# Surrogate-model predictions for known or invented materials (not calculations)

a (100)-oriented HfZr6TeN6 surface [P4/nmm, #129] was studied in ML-r²SCAN, where its WF equals 2.85 eV.
ScCoAl5 [P4/mmm] was studied in ML-r²SCAN, where its ω_p equals 4.56 eV.
Within ML-HSE, ScSe2 [Pnma, #62] is found to have an estimated E_g of 0.83 eV.
Within an ML model of a dielectric-dependent hybrid + spin-orbit coupling, a BiAl0.25Sc0.75O3/La0.5Bi0.5InO3 heterostructure, strained to Sr0.5Pb0.5ZrO3 (001) (remark: this method failed a lab check) is found to have a valence band lineup (BiAl0.25Sc0.75O3 measured from La0.5Bi0.5InO3) of 0.06 eV.